Machine-learning estimates, not calculations

When La occupying one Sn site in the first coordination shell of Cu on the Sn sublattice in rutile SnO2 (P42/mnm) is calculated with estimated HSE06, the E_B (neutral) is 1.49 eV.
We ran surrogate HSE06 on Si at an In site beside F at a P site in zinc-blende InP (remark: shallow levels aren't counted) and found that its energy of the +3/+1 transition below the conduction band bottom is 0.79 eV.
We ran surrogate HSE06 on a complex of Cu at a site normally held by Si and the Li_Si substitutional defect at nearest-neighbour separation in alpha-quartz SiO2 (remark: shallow levels aren't counted) and found that its -4/-5 level, VBM-referenced is 5.24 eV.
When a nearest-neighbor pair of Si replacing a Be atom and B on the Be site in wurtzite BeO is calculated with ML-HSE06 (remark: shallow levels aren't counted), the transition level above valence band (+1/-1) is 7.06 eV.
When Ca replacing a W atom paired with substitutional Te on the Se sublattice in bulk 2H-WSe2 is calculated with estimated HSE06, the equilibrium binding energy at mid-gap is 0.13 eV.
We ran ML-r2SCAN on the +3 state of Ru on interstitial sites in SiC (P63mc) (4H) and found that its migration barrier is 2.87 eV.
When a complex of an I_O substitution and a missing O atom in hexagonal La2O3 (P-3m1) is calculated with surrogate HSE06, the pair binding energy for a Fermi level at the conduction band's bottom is 0.92 eV.
When the 0 state of Au in interstitial configuration in BN (P63/mmc) (hexagonal) is calculated with ML-predicted HSE06, the migration energy is 0.25 eV.